Machine-learning estimates, not calculations

| Crystal | Case | Method | Binding energy of the complex formed via H_i(-1) + N_i(-1) → H_i–N_i(-2) [eV] |
|---|---|---|---|
| rock-salt MgO | extra N atom between lattice sites and a single H interstitial on neighbouring sites | ML-predicted HSE06 | 0.07 |